Machine-learning estimates, not calculations

Task: estimate the surrogate HSE06 result for a complex of interstitial Cu and interstitial H in α-quartz silica (P3221).
Answer: Eb for Fermi level at the conduction band minimum (positive = bound) -0.35 eV

Task: estimate the ML-estimated HSE06 result for a complex of a F atom occupying a C lattice site and a Zn atom occupying a C lattice site in 4H-silicon carbide (remark: shallow levels aren't counted).
Answer: donor level (0/1+) above Ev 1.8 eV

Task: estimate the surrogate HSE06 result for Na on B's site next to Zn on B's site in BN (F-43m).
Answer: Eb for Na_{B}• + Zn_{B}× -> (Na_{B}-Zn_{B})• (positive = bound) 1.09 eV

Task: estimate the surrogate HSE06 result for a complex of a C atom occupying an O lattice site and interstitial F in ferroelectric orthorhombic hafnium oxide (remark: shallow levels aren't counted).
Answer: acceptor level (1−/0) above Ev 3.34 eV

Task: estimate the ML-estimated HSE06 result for interstitial S (S_{i}) diffusion in wurtzite zinc oxide (doubly negative).
Answer: migration barrier 1.09 eV

Q: What does ML-predicted r2SCAN give for interstitial N (N_{i}) diffusion in zinc blende ZnS (net charge 0)?
A: The migration barrier is 1.52 eV.

Task: estimate the ML-HSE06 result for a complex of a S atom occupying an O lattice site and a Zr atom occupying an In lattice site in bixbyite indium oxide (remark: shallow levels aren't counted).
Answer: transition level (1+/3+) below Ec 1.34 eV

Q: What does ML-predicted HSE06 give for a complex of a Mo atom occupying a Ge lattice site and interstitial F in tetragonal germanium dioxide?
A: The Eb for Mo_{Ge}•• + F_{i}× -> (Mo_{Ge}-F_{i})•• (positive = bound) is 0.24 eV.

Task: estimate the estimated HSE06 result for a complex of a Ta atom occupying a Ga lattice site and interstitial H in wurtzite gallium nitride (remark: shallow levels aren't counted).
Answer: transition level (1+/3+) above Ev 1.63 eV

Q: What does ML-predicted HSE06 give for a complex of a Cl atom occupying an O lattice site and a Na atom occupying a Sc lattice site in cubic scandium oxide (Ia-3)?
A: The Eb for Cl_{O}• + Na_{Sc}× -> (Cl_{O}-Na_{Sc})• (positive = bound) is 1.24 eV.

Task: estimate the ML-predicted HSE06 result for a complex of an As atom occupying a Mo lattice site and interstitial O in molybdenite (molybdenum disulfide) (P63/mmc) (remark: shallow levels aren't counted).
Answer: donor level (0/1+) below Ec 1.43 eV

Q: What does estimated HSE06 give for B on C's site next to F on C's site in C (Fd-3m) (remark: shallow levels aren't counted)?
A: The donor level (0/1+) below Ec is 3.11 eV.

Q: What does surrogate HSE06 give for As on Ge's site next to C on Si's site in zinc-blende SiGe (F-43m) (an ordered alloy)?
A: The Eb for As_{Ge}• + C_{Si}× -> (As_{Ge}-C_{Si})• (positive = bound) is -0.33 eV.

Task: estimate the estimated HSE06 result for a complex of a Mo atom occupying a Ga lattice site and a Sc atom occupying a Ga lattice site in beta-gallium oxide (remark: shallow levels aren't counted).
Answer: triple donor level (2+/3+) above Ev 1.34 eV

Q: What does ML-predicted HSE06 give for a complex of interstitial Cr and interstitial K in rutile tin dioxide?
A: The Eb for neutral defects (positive = bound) is 0.32 eV.

Q: What does ML-HSE06 give for interstitial Co next to interstitial F in MgO (Fm-3m)?
A: The Eb for Co_{i}•• + F_{i}× -> (Co_{i}-F_{i})•• (positive = bound) is 1.37 eV.